ML-r²SCAN predicts that Cu2Ag3Mg (P4/mmm, no. 123) has an average imaginary part of the interband relative permittivity (800–2500 nm) of 17.1.